Estimates for ideal, clean interfaces

Formula  Functional  Remark  Result
Sn(100) on GeO2(0001) (quartz structure)  surrogate r2SCAN+rVV10  this method failed a lab check: a work of adhesion's change between two substrates  separation work 0.34 J/m^2
fcc Co(100) on Co₂B(211)  surrogate r2SCAN+rVV10  -  ideal work of separation (W_sep) 4.48 J/m^2
YbPd(111) on BaNiF₆(112̄0)  surrogate r2SCAN+rVV10  this method failed a lab check: work of separation  ideal work of separation (W_sep) 4.72 J/m^2
Hf₃Ge₂(110) on PbS(110)  surrogate r2SCAN+rVV10  this method failed a lab check: work of separation  ideal work of separation (W_sep) 2.11 J/m^2
YVO₄(110) on SrCaSn(100)  surrogate r2SCAN+rVV10  -  ideal work of separation (W_sep) 0.92 J/m^2
B-ended AlB₂(0001) (aluminium diboride type)–Sr(111) interface  surrogate r2SCAN+rVV10  this method has passed no lab check, and failed one on pairs that react  separation work 2.7 J/m^2
α-W(100) on MoSi₂(101)  surrogate r2SCAN+rVV10  -  ideal work of separation (W_sep) 4.8 J/m^2
HfIr₃(100) on YPt₂(110)  surrogate r2SCAN+rVV10  -  ideal work of separation (W_sep) 4.03 J/m^2
V₃S(110) on ZnF₂(110)  surrogate r2SCAN+rVV10  this method failed a lab check: work of separation  ideal work of separation (W_sep) 1.34 J/m^2
ScAl₃(110) on TlI(111)  surrogate r2SCAN+rVV10  this method failed a lab check: work of separation  ideal work of separation (W_sep) 0.95 J/m^2
Ni(100) on TiO₂(110) [P4₂/mnm]  surrogate r2SCAN+rVV10  this method failed a lab check: work of separation  ideal work of separation (W_sep) 1.52 J/m^2
Fdd2 Y3Ge5(001) on I41md TaP(001)  surrogate r2SCAN+rVV10  -  ideal work of separation (W_sep) 3.56 J/m^2
RuO₂(100) on MoP(101̄0)  surrogate r2SCAN+rVV10  -  ideal work of separation (W_sep) 2.22 J/m^2
Ti₃AlC₂(0001) on LiCl(100)  surrogate r2SCAN+rVV10  this method failed a lab check: work of separation  ideal work of separation (W_sep) 0.78 J/m^2
Cr₅B₃(101) on Ba₃P₄(010)  surrogate r2SCAN+rVV10  this method failed a lab check: work of separation  ideal work of separation (W_sep) 2.22 J/m^2
Pm-3m Sc3InN(110) on P42/mnm SnO2(101)  surrogate r2SCAN+rVV10  this method failed a lab check: work of separation  ideal work of separation (W_sep) 4 J/m^2
YP(100) on HfTe₃(001)  surrogate r2SCAN+rVV10  -  ideal work of separation (W_sep) 0.77 J/m^2
Imma BaAg2(112) on P4/nmm NaMgAs(101)  surrogate r2SCAN+rVV10  this method failed a lab check: work of separation  ideal work of separation (W_sep) 0.99 J/m^2
Pm-3m ScPd3(100) on R3m KBrO3(11-20)  surrogate r2SCAN+rVV10  this method failed a lab check: work of separation  ideal work of separation (W_sep) 3.89 J/m^2
Si₃Ge(112) [diamond structure (110)] on LaRhO₃(100)  surrogate r2SCAN+rVV10  -  ideal work of separation (W_sep) 3.34 J/m^2
Pbam Ru5Si3(100) on Pnma BaCl2(001)  surrogate r2SCAN+rVV10  this method failed a lab check: work of separation  ideal work of separation (W_sep) 0.86 J/m^2
Pm-3m HoMg(110) on Pnma PdGe(111)  surrogate r2SCAN+rVV10  -  ideal work of separation (W_sep) 2.94 J/m^2
SrPd₂(111) on Ti₃Al(101̄0)  surrogate r2SCAN+rVV10  -  ideal work of separation (W_sep) 2.62 J/m^2
Si(110) on Ba₂PCl(101̄4)  surrogate r2SCAN+rVV10  -  ideal work of separation (W_sep) 1.1 J/m^2
β-W(100) on Cr₃Si(100)  surrogate r2SCAN+rVV10  -  ideal work of separation (W_sep) 5.35 J/m^2
HoHg(110) on IrSi(101)  surrogate r2SCAN+rVV10  -  ideal work of separation (W_sep) 2.82 J/m^2
Pa-3 PdSb2(111) on Fd-3m NdPt2(111)  surrogate r2SCAN+rVV10  -  ideal work of separation (W_sep) 2.73 J/m^2
V-ended V₃Si(111) (A15 type)–Mg(0001) interface  surrogate r2SCAN+rVV10  this method has passed no lab check, and failed one on pairs that react  separation work 2.3 J/m^2
Cmcm YGe3(010) on I4/mcm TlInSe2(110)  surrogate r2SCAN+rVV10  this method failed a lab check: work of separation  ideal work of separation (W_sep) 1.64 J/m^2
TaGe₂(101̄1) on MnPt(110)  surrogate r2SCAN+rVV10  -  ideal work of separation (W_sep) 2.96 J/m^2
V₂C(110) on CdAs₂O₆(101̄0)  surrogate r2SCAN+rVV10  this method failed a lab check: work of separation  ideal work of separation (W_sep) 4.68 J/m^2
P4/mmm MnIr(110) on I-42d CuBSe2(103)  surrogate r2SCAN+rVV10  this method failed a lab check: work of separation  ideal work of separation (W_sep) 2.11 J/m^2